Approximate values from a learned model for known or invented materials.

* amorphous Zr71W29 oxynitride with 33% N: ML-r2SCAN+rVV10 (remark: a learned potential made the glass) formation energy per atom -2.6 eV per atom
* amorphous Cu85Te15: ML-DFT-r2SCAN (remark: a learned potential made the glass) formation energy per atom 0.1 eV per atom
* amorphous silicon tungsten oxide (W/(Si+W) = 0.13): ML-r2SCAN+rVV10 (remark: a learned potential made the glass) formation energy per atom -2.8 eV per atom
* a-In-Ga-Sn-O (cation ratio In:Ga:Sn = 72:22:6): ML-r2SCAN+rVV10 (remark: a learned potential made the glass) formation energy per atom -1.8 eV per atom
* amorphous Fe49Al37Te14 oxynitride with 28% N: ML-r2SCAN+rVV10 (remark: a learned potential made the glass) formation energy per atom -1.9 eV per atom
* amorphous Ta60Al34Ca6 oxide: ML-r2SCAN+rVV10 (remark: a learned potential made the glass) formation energy per atom -3.1 eV per atom
* Fe–Si–B amorphous alloy (82 at.% Fe, 7 at.% Si and 11 at.% B): ML-DFT-r2SCAN (remark: a learned potential made the glass) formation energy per atom 0.0 eV per atom
* amorphous B67Si33 at 2.441 g/cm³: ML-r2SCAN+rVV10 (remark: a learned potential made the glass) formation energy per atom 0.3 eV per atom
* a-Al-Si-Zn-O-N (cation ratio Al:Si:Zn = 44:32:24, N/(N+O) = 0.17): ML-r2SCAN+rVV10 (remark: a learned potential made the glass) formation energy per atom -2.5 eV per atom
* a-W–K–Te (77 at.% W, 9 at.% K and 14 at.% Te): ML-DFT-r2SCAN (remark: a learned potential made the glass) formation energy per atom 0.4 eV per atom
* a-Si–O (81 at.% Si and 19 at.% O, 2.335 g/cm3): ML-r2SCAN+rVV10 (remark: a learned potential made the glass) formation energy per atom -0.5 eV per atom
* a-Zr-Y-O-N (cation ratio Zr:Y = 82:18, N/(N+O) = 0.45): ML-r2SCAN+rVV10 (remark: a learned potential made the glass) formation energy per atom -2.8 eV per atom
* a-PbGeAlOx (Pb:Ge:Al = 60:23:17): ML-r2SCAN+rVV10 (remark: a learned potential made the glass) formation energy per atom -1.8 eV per atom
* amorphous Si71Na13P11Ge5 oxide: ML-r2SCAN+rVV10 (remark: a learned potential made the glass) formation energy per atom -2.8 eV per atom
* a-In-Zn-Ga-O (cation ratio In:Zn:Ga = 69:18:13): ML-r2SCAN+rVV10 (remark: a learned potential made the glass) formation energy per atom -1.8 eV per atom
* a-GaSiSrOx (Ga:Si:Sr = 50:42:8): ML-r2SCAN+rVV10 (remark: a learned potential made the glass) formation energy per atom -2.5 eV per atom
* Cu–Y amorphous alloy (61 at.% Cu and 39 at.% Y): ML-DFT-r2SCAN (remark: a learned potential made the glass) formation energy per atom -0.2 eV per atom
* a-SrZrLaOx (Sr:Zr:La = 70:25:5): ML-r2SCAN+rVV10 (remark: a learned potential made the glass) formation energy per atom -3.3 eV per atom
* a-La-Si-Y-O-N (cation ratio La:Si:Y = 48:45:7, N/(N+O) = 0.67): ML-r2SCAN+rVV10 (remark: a learned potential made the glass) formation energy per atom -2.1 eV per atom
* a-HfSiSrOx (Hf:Si:Sr = 52:34:14): ML-r2SCAN+rVV10 (remark: a learned potential made the glass) formation energy per atom -3.4 eV per atom
* a-Ge–Sb–Se (29 at.% Ge, 48 at.% Sb and 23 at.% Se): ML-r2SCAN+rVV10 (remark: a learned potential made the glass) formation energy per atom 0.0 eV per atom
* a-Ge-Y-O-N (cation ratio Ge:Y = 85:15, N/(N+O) = 0.75): ML-r2SCAN+rVV10 (remark: a learned potential made the glass) formation energy per atom -0.9 eV per atom
* amorphous tantalum lanthanum oxide (La/(Ta+La) = 0.15): ML-r2SCAN+rVV10 (remark: a learned potential made the glass) formation energy per atom -3.2 eV per atom
* amorphous Ge26As5Se69: ML-r2SCAN+rVV10 (remark: a learned potential made the glass) formation energy per atom -0.2 eV per atom